Predictions of a model fitted to DFT (not first-principles results):

At the ML-r2SCAN level, NbY11F36 (space group P1) (at a temperature of 300 K) shows a lattice contribution to thermal conductivity in the isotopically pure limit of 2.0 W/(m·K).
At the ML-r2SCAN level, KSm3F10 (space group Fm-3m) (at 300 K) shows a lattice contribution to thermal conductivity in the isotopically pure limit of 2.6 W/(m·K).
At the ML-r2SCAN+D4 level, La8Ge4Te3Se9 (space group I213) shows an average lattice thermal conductivity κ_L at 300 K without isotope scattering (Boltzmann transport equation, r2SCAN) of 0.9 W/(m·K).
According to ML-r2SCAN, CuSiF6 (space group C2/c) (at 300 K) has a lattice contribution to thermal conductivity in the isotopically pure limit of 4 W/(m·K).
According to ML-r2SCAN+U, Sr2TeF8 (space group C2/m) (at a temperature of 300 K) has a lattice contribution to thermal conductivity in the isotopically pure limit of 1.6 W/(m·K).
At the ML-r2SCAN+rVV10 level, Sr2TeBr2 (space group P-3m1) shows an average lattice thermal conductivity κ_L at 300 K without isotope scattering (Boltzmann transport equation, r2SCAN) of 2.2 W/(m·K).
At the ML-r2SCAN level, Na2ZnSnSe4 (space group I-42m) (at 300 K) shows a lattice contribution to thermal conductivity in the isotopically pure limit of 1.1 W/(m·K).
According to ML-r2SCAN, AlSc3K4O8 (space group Fm-3m) (temperature: 300) has an average lattice thermal conductivity κ_L at 300 K without isotope scattering (Boltzmann transport equation, r2SCAN) of 6 W/(m·K).
According to ML-r2SCAN+rVV10, TiHgNa2O4 (space group I-42m) has an average lattice thermal conductivity κ_L at 300 K without isotope scattering (Boltzmann transport equation, r2SCAN) of 2.6 W/(m·K).
According to ML-r2SCAN, RhNaCs2H6 (space group Immm) (temperature: 300) has an average lattice thermal conductivity κ_L at 300 K without isotope scattering (Boltzmann transport equation, r2SCAN) of 2.0 W/(m·K).
According to ML-r2SCAN, Sc2MgO4 (space group Fd-3m) has an average lattice thermal conductivity κ_L at 300 K without isotope scattering (Boltzmann transport equation, r2SCAN) of 23 W/(m·K).
At the ML-r2SCAN level, Si4ON4H2 (space group Cmc21) (at a temperature of 300 K) shows a lattice contribution to thermal conductivity in the isotopically pure limit of 34 W/(m·K).